Estimated by a model fitted to DFT

Calculations on Hf on Ga's site next to interstitial Be in zinc-blende GaP (space group F-43m) with surrogate HSE06 yield a binding energy (positive if they attract) (Hf_Ga(+1) + Be_i(+2) → Hf_Ga–Be_i(+3)) of -0.7 eV.